To the reader: each result here is what a machine-learned model estimates the named functional would give, not a calculation or measurement. Some random noise has been added.

Question: For a defect pair of interstitial nitrogen and substitutional sulfur on the oxygen site in anatase titanium dioxide, what is the binding energy (positive if they attract) (between neutral defects) in ML-predicted HSE06? Answer: 0.3 eV.
If ML-predicted HSE06 is used for F on O's site next to Li on La's site in hexagonal La2O3 (P-3m1), the resulting binding energy for neutral defects (energy released on pairing) is about 4.1 eV.
Checked the ML-predicted HSE06 E<sub>bind</sub> (positive if bound) for neutral pair from neutral constituents for Mg on Mo's site next to Y on Mo's site in 2H-MoS2 (P63/mmc) and got 0.83 eV.
For Cᵢ-C_Sb in zinc-blende GaSb, the Eb (isolated defects minus complex) for neutral defects expected from ML-predicted HSE06 is 3.1 eV.
In ML-predicted HSE06, the pair binding strength (energy by which the neutral pair lies below its separate neutral constituents) associated with the 1NN complex of an adsorbed Al atom with the H adatom in single-layer WS2 is 2.41 eV.
The binding energy for neutral defects (positive means attraction) that ML-predicted HSE06 assigns to the Li–Sc complex (Li(i)–Sc(Al)) in aluminium nitride is 0.76 eV.
When nitrogen substituting for arsenic next to aluminum substituting for gallium (NAs–AlGa) in CuAu-type InGaAs2 (long-range-ordered alloy) is treated with ML-predicted HSE06, the binding energy (positive if they attract) (between neutral defects) is about 0.50 eV.
Note that the ML-predicted HSE06 binding energy of the complex (neutral pair from neutral constituents, positive = bound) for substitutional Se on the S site neighboring substitutional C on the Zn site in zinc-blende ZnS is 0.4 eV.
Next is Zr on the Mo sublattice and As on the Se sublattice side by side in single-layer MoSe2, where ML-predicted HSE06 puts the pair dissociation energy (energy needed to split the neutral pair into isolated neutral defects) at about 0.7 eV.
The short answer is that the ML-predicted HSE06 binding energy E_b (> 0 is attractive) for neutral pair from neutral constituents for Br on C's site next to Y on Si's site in 4H-SiC (P63mc) is 2.99 eV.
The ML-predicted HSE06 prediction for the binding energy (neutral defects, > 0 is attractive) of Co on Ge's site next to La on Ge's site in rutile GeO2 (P42/mnm) is about 0.6 eV.
Note on a Hf–S defect pair (Hfᵢ–S_C) in 3C-SiC (F4̄3m, #216): binding energy E_b (positive = bound) for neutral pair from neutral constituents with ML-predicted HSE06 is -0.01 eV.
The value we adopt for the ML-predicted HSE06 pairing energy (isolated defects minus complex) for neutral defects of the H-Pd pair (H_i–Pd_i) in cubic zinc telluride is about 1.46 eV.
Question: For the Br-Ba pair (BrO–BaIn) in bixbyite In2O3, what is the binding energy for neutral defects (energy cost of separating the pair) in ML-predicted HSE06? Answer: 2.68 eV.
